Rough figures, taken from calculations and perturbed at random.

Within approximate r2SCAN+rVV10 with HSE06 band edges, the conduction offset (film less substrate) for cubic SrZrO3 (100) on a tetragonal Ag2BaGeS4 (001) substrate comes to 0.46 eV.
The approximate r2SCAN+rVV10 with HSE06 band edges conduction offset (film less substrate) for Fm-3m PbSe(100) on R-3m NiBr2(0001) is about -0.71 eV.
Evaluating the conduction offset (film less substrate) for ferroelectric orthorhombic HfO2 (100) on a tetragonal CaMoO4 (001) substrate with approximate r2SCAN+rVV10 with HSE06 band edges gives 2.19 eV.
Estimated conduction offset (film less substrate) for rhombohedral KSmS2 (10-14) on an orthorhombic In4Te3 (010) substrate (remark: 4f levels left out) (approximate r2SCAN+rVV10 with HSE06 band edges): about 0.6 eV.
Q: What is the approximate r2SCAN+rVV10 with HSE06 band edges conduction offset (film less substrate) for tetragonal CuInS2 (110) on a mullite-type Bi2Al4O9 (010) substrate? A: -0.58 eV.
The approximate r2SCAN+rVV10 with HSE06 band edges functional places the conduction offset (film less substrate) for hexagonal MoSe2 (0001) on an orthorhombic InPO4 (001) substrate at -2.1 eV.
For the conduction offset (film less substrate) of trirutile ZnSb2O6 (101) on an orthorhombic TlI (010) substrate, approximate r2SCAN+rVV10 with HSE06 band edges yields about -2.17 eV.
Note on F-43m ScAuSn(110) on Pnma Sb2Se3(100): conduction offset (film less substrate) with approximate r2SCAN+rVV10 with HSE06 band edges is about -0.4 eV.
Modelling trigonal Ge2Sb2Te5 (0001) on a cubic PbSe (111) substrate with approximate r2SCAN+rVV10 with HSE06 band edges, one finds that the conduction offset (film less substrate) is about -0.12 eV.
Based on approximate r2SCAN+rVV10 with HSE06 band edges, the conduction offset (film less substrate) for tetragonal ZnGa2S4 (100) on a wurtzite-derived Zn2PN3 (100) substrate is estimated at -3.4 eV.
